Machine-learning estimates for known or invented materials

K₂BiNbO₆ in P23, No. 195 | ML-r2SCAN+U (remark: without LO-TO splitting) | top optical phonon 802 cm-1
Ba5Bi2O2 in Ima2, (011) surface, from the bulk band edges | ML-hybrid DFT (HSE06) | ionization energy 2.85 eV
CoH₂₅C₂₃SN₁₂ in P2₁, No. 4, vacant N site (Va_N) | ML-r2SCAN+rVV10 with HSE06 band edges (remark: further charges may be stable) | transition level above valence band (0/-1) 2.62 eV
non-crystalline Hf₁₂.₁Sn₉.₆In₇.₅Al₆.₄O₆₄.₃ | ML-r2SCAN+rVV10 (remark: a learned potential made the glass) | Young's modulus 134 GPa
La₂YMg₃Ag₃S₉ in Pnma, No. 62, (110) surface | ML-r2SCAN+rVV10 | ionization energy 5.51 eV
non-crystalline Hf₂₆.₃Ti₅.₄La₂O₆₆.₃ | ML-r2SCAN with HSE06's shift (remark: a learned potential made the glass; this method failed a lab check) | predicted Tauc gap 4.38 eV
Hf₃Mn₃Nb₂B₁₆ in Pmc2₁, No. 26 | ML-DFT (PBEsol) | phonon-limited resistivity at 300 K 35.3 μΩ cm
P6/mmm YGa2(10-11) on R-3m TlBiS2(01-12) | ML-r2SCAN+rVV10 with HSE06 band edges (remark: this method failed a lab check) | electron barrier -0.37 eV
La₄Al₁₁Si in Pmmm, No. 47 | ML-DFT (r2SCAN) | plasma frequency 3.48 eV
NaInSnF6 in P42nm, (110) surface | ML-DFT (r2SCAN) | ionization energy 6.75 eV
MgZn8GeO10 in P42/mmc, (110) surface, from the bulk band edges | ML-hybrid DFT (HSE06) | ionization energy 5.16 eV
monolayer WSe2 on AuAl2(111) | ML-r2SCAN+rVV10 | unrelaxed work of separation 0.49 J/m²